# A fitted model's guesses for possibly hypothetical materials

With ML-r2SCAN+rVV10, we obtain for the interface between CuAu (101) and NbN (110) (rock salt type) (remark: this method failed a lab check) a work of separation W_sep of 2.63 J/m².

Calculations on non-crystalline Si₀.₅₂Mg₀.₂₉Y₀.₁₉O₁.₆₂ with an ML model of a learned potential yield a mass density (ρ) of 3.11 g/cc.

Calculations on tetragonal FePt (101)/monoclinic V₂O₅ (001) with ML-r2SCAN+rVV10 with HSE06 band edges (remark: this method failed a lab check) yield a Schottky barrier to the conduction band of 0.34 eV.

Calculations on InReO₅ (I-4) with ML-DFT (r2SCAN) yield a B_0 of 22.8 GPa.

With ML-r2SCAN on a learned potential's paths, we obtain for interstitial Mn diffusion in TiMnRhGe (F-43m) (path: the easiest) a migration energy of 0.51 eV.

Calculations on OsCrIr₄ (F-43m) with ML-DFT (r2SCAN) yield a formation enthalpy of -0.03 eV atom⁻¹.

Calculations on orthorhombic Si₂N₂O (100)/cubic SrTiO₃ (100), lattice match 2 with ML-r2SCAN+rVV10 with HSE06 band edges yield a ΔE_v (Si₂N₂O relative to SrTiO₃) of -0.71 eV.

Calculations on crystalline Zr3TiN4 on amorphous ZrO2 with 7 O/nm² between them with ML-DFT (r2SCAN) (remark: a learned potential made the glass) yield a work of separation W_sep without relaxation of 4.99 J/m².

Calculations on Y₂CuB₄O₁₀ (P2₁/c) with ML-r2SCAN and HSE06 yield an ion-clamped dielectric constant of 3.43.

Calculations on ScPd₂Ge(130) (Cmcm) with ML-DFT (r2SCAN) yield a WF of 4.24 eV.

With ML-DFT (r2SCAN), we obtain for BaRuIrGe₂ (I-4m2) a formation enthalpy of -0.62 eV atom⁻¹.

Calculations on Ca₆Sc₂InGa₃Ag₃ (Immm) with ML-DFT (r2SCAN) yield an intraband plasma frequency of 2.34 eV.

With ML-r2SCAN+rVV10, we obtain for a tetragonal Fe₂B (101)/tetragonal CuGaSe₂ (103) stack (remark: this method failed a lab check) a work of separation W_sep of 1.92 J/m².

Calculations on ErNbO₄(010) (C2/c) with an ML model of the study of adsorption in HSE06 (starting from r2SCAN's structures) yield an E_ads of OH (HSE06) of 2.27 eV.

With ML-r2SCAN+rVV10, we obtain for non-crystalline Si₀.₆₄La₀.₂₂Zr₀.₁₄O₁.₈₉ (remark: a learned potential made the glass) an energy of formation of -3.25 eV atom⁻¹.

With ML-r2SCAN with HSE06 band edges, we obtain for an Ir interstitial in IrPTe (P2₁/c) (remark: further charges may be stable) a charge-state transition level (0/1−) referenced to the VBM of 0.91 eV.

Calculations on GeTe3As3Os4 (P-1) with ML-hybrid DFT (HSE06) yield an ion-clamped dielectric constant of 16.1.

With ML-r2SCAN with HSE06 band edges, we obtain for the H interstitial in SrMgGe (Pnma) (remark: further charges may be stable) a charge-state transition level (0/1−) referenced to the VBM of 0.08 eV.

With ML-DFT (r2SCAN), we obtain for Hf dissolved in Cu at 850 K a free energy change per solute atom on segregation from the bulk to grain boundaries of -0.82 eV.

Calculations on Sr0.5Ca0.5TiO3/BaTiO3 on Ba0.5Pb0.5TiO3(001) with an ML model of a dielectric-dependent hybrid+SOC (remark: this method failed a lab check) yield a ΔE_c (BaTiO₃ relative to Sr₀.₅Ca₀.₅TiO₃) of -0.25 eV.

With ML-r2SCAN+rVV10 with HSE06 band edges, we obtain for Pb(111) on Y2Si2O7(111) (thortveitite structure) a Schottky barrier to the conduction band of 2.53 eV.

With ML-DFT (r2SCAN), we obtain for CaF₃ (P2₁/m) a hole effective mass of 4.9 m_0.

With ML-DFT (r2SCAN), we obtain for NaGeB6 (Cmcm) an average linear thermal expansion coefficient at 300 K of 6.3 ppm/K.

Calculations on a tetragonal Sn (110)/triclinic In₄Sn₃O₁₂ (001) stack with ML-r2SCAN+rVV10 (remark: this method failed a lab check) yield a work of separation W_sep of 1.30 J/m².